ML estimates for known or invented materials (not first-principles results):

| compound | symmetry | system | method | remark | result |
|---|---|---|---|---|---|
| Sr3Si2Hg3O10 | P4/ncc, tetragonal | - | ML-DFT (r2SCAN) | without LO-TO splitting | highest phonon wavenumber at q = 0 (without LO–TO splitting) 960 cm⁻¹ |
| Ba6Ni5O15 | R32, rhombohedral | evaluated at temperature T = 300 K | ML-r2SCAN+U | - | isotopically pure κ_ph 2.31 W/(m K) |
| LiMg2InS4 | I-42m | In on Mg's site, in the growth that favours it most | ML-r2SCAN with HSE06 band edges | further charges may be stable | E_form (E_F at midgap) -0.39 eV |
| LaRh4P2 | P4_2/mnm, tetragonal | (221) slab | ML-RPBE | - | RPBE-calculated oxygen adsorption energy ΔE_O* -0.34 eV |